GdCaIn2O6 (P4/mmm)
functional: ML-r2SCAN+U
resistivity times mean free path along worst axis: 50 ×10⁻¹⁶ Ω m²

Zr2Ti3Al (Cmmm)
functional: ML-r2SCAN
resistivity times mean free path along worst axis: 31 ×10⁻¹⁶ Ω m²

Sc2CuGe (Amm2)
functional: ML-r2SCAN
resistivity times mean free path along worst axis: 46 ×10⁻¹⁶ Ω m²

La6MoIn5 (P2/m)
functional: ML-r2SCAN
resistivity times mean free path along worst axis: 41 ×10⁻¹⁶ Ω m²

La2Co4P3 (I-4m2)
functional: ML-r2SCAN
resistivity times mean free path along worst axis: 61 ×10⁻¹⁶ Ω m²

CoV4Ni3 (Pmmm)
functional: ML-r2SCAN
resistivity times mean free path along worst axis: 12 ×10⁻¹⁶ Ω m²

ZrNb4Ir5 (P4/mmm)
functional: ML-r2SCAN
resistivity times mean free path along worst axis: 9 ×10⁻¹⁶ Ω m²

In2Ga4Al (Cmmm)
functional: ML-r2SCAN
resistivity times mean free path along worst axis: 9 ×10⁻¹⁶ Ω m²

Y8Ga4BiTe7 (P4/mmm)
functional: ML-r2SCAN
resistivity times mean free path along worst axis: 147 ×10⁻¹⁶ Ω m²

Mg3Nb2Ga (P-3m1)
functional: ML-r2SCAN
resistivity times mean free path along worst axis: 27 ×10⁻¹⁶ Ω m²

ZrTi6Ga12Ge9Pd10 (I-4m2)
functional: ML-r2SCAN
resistivity times mean free path along worst axis: 107 ×10⁻¹⁶ Ω m²

Y8Si3PSe4 (R-3m)
functional: ML-r2SCAN
resistivity times mean free path along worst axis: 43 ×10⁻¹⁶ Ω m²

PdCuAs2 (Pmc21)
functional: ML-r2SCAN
resistivity times mean free path along worst axis: 18 ×10⁻¹⁶ Ω m²

Zn3Si2La3 (Cmcm)
functional: ML-r2SCAN
resistivity times mean free path along worst axis: 43 ×10⁻¹⁶ Ω m²

Zr2Mg2PuSiAs2 (P-4m2)
functional: ML-r2SCAN
resistivity times mean free path along worst axis: 79 ×10⁻¹⁶ Ω m²

Y23ZrGe6Ru3 (Pmm2)
functional: ML-r2SCAN
resistivity times mean free path along worst axis: 73 ×10⁻¹⁶ Ω m²

Mg4AgZn2 (R-3m)
functional: ML-r2SCAN
resistivity times mean free path along worst axis: 13 ×10⁻¹⁶ Ω m²

Ca5Mg4In4 (I4/m)
functional: ML-r2SCAN
resistivity times mean free path along worst axis: 30 ×10⁻¹⁶ Ω m²

Mg2In3Ga2 (C2/m)
functional: ML-r2SCAN
resistivity times mean free path along worst axis: 15 ×10⁻¹⁶ Ω m²

AgBi3 (P-1)
functional: ML-r2SCAN+rVV10
resistivity times mean free path along worst axis: 24 ×10⁻¹⁶ Ω m²

CoNi12Bi3 (P4/mmm)
functional: ML-r2SCAN
resistivity times mean free path along worst axis: 33 ×10⁻¹⁶ Ω m²

Nb5Al5Zn5Ga2Pd (P4/mmm)
functional: ML-r2SCAN
resistivity times mean free path along worst axis: 41 ×10⁻¹⁶ Ω m²

Sc2MgCu2 (P4/mbm)
functional: ML-r2SCAN
resistivity times mean free path along worst axis: 14 ×10⁻¹⁶ Ω m²

Hf10Mg3InCo4Ge2 (P4/mmm)
functional: ML-r2SCAN
resistivity times mean free path along worst axis: 74 ×10⁻¹⁶ Ω m²